Surrogate-model predictions

4H-SiC, complex of N replacing a C atom and substitutional Se on the Si sublattice
functional: ML-HSE06
remark: shallow levels aren't counted
thermodynamic 0/-1 level above the valence band: 2.95 eV

A-type La2O3, Al on the La site next to a Ni interstitial
functional: ML-HSE06
remark: shallow levels aren't counted
ε(+2/+1) − E_V: 2.32 eV

h-BN (P63/mmc), complex of substitutional C on the B site and one Sb atom in place of a host B atom at nearest-neighbour separation
functional: ML-predicted HSE06
remark: shallow levels aren't counted
position of the +1/0 level above the VBM: 3.65 eV

rutile SnO2, extra Cl atom between lattice sites and a single Re atom replacing Sn on neighbouring sites
functional: surrogate HSE06
remark: shallow levels aren't counted
ε(+1/0) referenced to the valence band edge: 2.83 eV

monoclinic ZrO2 (P21/c), oxygen on the zirconium site beside hafnium on the zirconium site
functional: ML-predicted HSE06
remark: shallow levels aren't counted
transition level above valence band (+2/+1): 0.96 eV

o-HfO2 (Pca21), complex of a Cu_i interstitial and a nickel atom at an interstitial site
functional: surrogate HSE06
remark: shallow levels aren't counted
location of ε(+5/+4) above the valence band edge: 0.7 eV

zinc-blende GaAs, substitutional Ga on the As sublattice paired with a Ta atom occupying a Ga site
functional: surrogate HSE06
remark: shallow levels aren't counted
0/-1 level relative to the VBM: 1.21 eV

ceria (CeO2) (Fm-3m), Ba on Ce's site next to interstitial Na
functional: surrogate HSE06
remark: shallow levels aren't counted
+1/-1 ionization level above the VBM: 0.89 eV

germanium, complex of substitutional phosphorus on the germanium sublattice and a Na_i interstitial
functional: ML-HSE06
remark: shallow levels aren't counted
transition level for +2/0 relative to the VBM: 0.52 eV

zinc-blende GaSb (F-43m), interstitial Cr next to interstitial Fe
functional: ML-HSE06
remark: shallow levels aren't counted
+2/+1 level relative to the VBM: 0.14 eV

cubic diamond (C), Co on C's site next to P on C's site
functional: ML-estimated HSE06
remark: shallow levels aren't counted
+2/+1 ionization level above the VBM: 0.32 eV

wurtzite ZnO, Cu_Zn-Mn_i pair
functional: ML-predicted HSE06
remark: shallow levels aren't counted
+3/+2 ionization level above the VBM: 0.43 eV

HfZrO4 (Pc), Ta on Hf's site next to interstitial Cu, an ordered alloy
functional: ML-estimated HSE06
remark: shallow levels aren't counted
transition level above valence band (-2/-3): 5.18 eV

α-quartz SiO2, interstitial Cu next to a K interstitial
functional: ML-HSE06
remark: shallow levels aren't counted
transition level above valence band (+2/0): 4.43 eV

In0.5Ga0.5As, with In and Ga in alternate (001) planes (the real alloy is mostly random), Mn on In's site next to Zn on In's site
functional: estimated HSE06
remark: shallow levels aren't counted
ε(-1/-2) above the valence band maximum: 0.45 eV

antiferrodistortive SrTiO3, single Mg atom replacing Ti as a nearest neighbour of C substituting for Sr
functional: estimated HSE06
remark: shallow levels aren't counted
transition level above valence band (0/-2): 2.43 eV

α-Al2O3 (R-3c), Ti on Al's site next to interstitial F
functional: surrogate HSE06
remark: shallow levels aren't counted
position of the 0/-1 level above the VBM: 4.7 eV

zinc-blende ZnTe, Br_Te-Mo_Zn pair
functional: surrogate HSE06
remark: shallow levels aren't counted
thermodynamic charge transition level (+2/+1) from the valence band: 0.21 eV

InGaZnO4 (P2/m), first-neighbour pair formed by the Be-on-Ga substitution and Mn substituting for Zn, an ordered alloy
functional: estimated HSE06
remark: shallow levels aren't counted
transition level for +1/0 relative to the VBM: 0.82 eV

zinc-blende GaP (F-43m), Fe on Ga's site next to a vacancy of P
functional: ML-estimated HSE06
remark: shallow levels aren't counted
position of the 0/-1 level above the VBM: 1.38 eV

β-Si3N4, Zr on Si's site next to interstitial O
functional: estimated HSE06
remark: shallow levels aren't counted
0/-2 level, VBM-referenced: 2.33 eV

bulk 2H-WSe2, W monovacancy adjacent to Na at a site normally held by W
functional: ML-HSE06
remark: shallow levels aren't counted
transition level above valence band (-1/-2): 0.93 eV

wurtzite AlN (P63mc), Ga on the Al sublattice and substitutional As on the N site on neighbouring sites
functional: ML-HSE06
remark: shallow levels aren't counted
transition level above valence band (+2/+1): 0.72 eV

wurtzite GaN, Sc_Ga-Co_i complex
functional: ML-HSE06
remark: shallow levels aren't counted
ε(+2/+1) referenced to the valence band edge: 1.33 eV

fluorite CaF2, Re_Ca substitution paired with interstitial Mn
functional: surrogate HSE06
remark: shallow levels aren't counted
thermodynamic charge transition level (+2/+1) from the valence band: 5.7 eV

zinc-blende ZnS (F-43m), V_S defect immediately neighbouring one Se atom in place of a host S atom
functional: ML-HSE06
remark: shallow levels aren't counted
transition level above valence band (0/-1): 3.06 eV

diamond cubic Si (Fd-3m), nearest-neighbour configuration of the Te-on-Si substitution and the Li_i defect
functional: estimated HSE06
remark: shallow levels aren't counted
E(+2/+1) − E_VBM: 0.34 eV

2H-MoS2 (P63/mmc), Hf_Mo-O_S pair
functional: ML-HSE06
remark: shallow levels aren't counted
ε(-1/-2) above the valence band maximum: 0.67 eV

zinc-blende ZnSe (F-43m), nearest-neighbour pair of the V_Zn defect and substitutional Mo on the Zn site
functional: ML-estimated HSE06
remark: shallow levels aren't counted
+1/0 level relative to the VBM: 0.08 eV

bulk 2H-WS2, vacant W site beside a Ga_W substitution
functional: ML-HSE06
remark: shallow levels aren't counted
ε(-1/-2) above the valence band maximum: 0.59 eV

bixbyite In2O3 (Ia-3), complex of Ti substituting for In and W substituting for In
functional: estimated HSE06
remark: shallow levels aren't counted
transition level above valence band (+4/+3): 2.37 eV

wurtzite BeO, nearest-neighbor pair of a H_i interstitial and arsenic in place of one oxygen atom
functional: surrogate HSE06
remark: shallow levels aren't counted
energy of the 0/-2 transition above the valence band top: 6.99 eV